1. BaAgInTe3 (space group P-4m2): ML-G0W0 with spin-orbit coupling predicted bandgap 1.16 eV
2. AlCs3P2 (space group No. 2): ML-HSE06 hybrid DFT predicted bandgap 1.35 eV
3. MgN2Ti (space group No. 33): ML-DD-RSH-CAM with spin-orbit coupling predicted bandgap 4.27 eV
4. As3SbSr6 (space group No. 14): ML-HSE06 hybrid DFT predicted bandgap 1.27 eV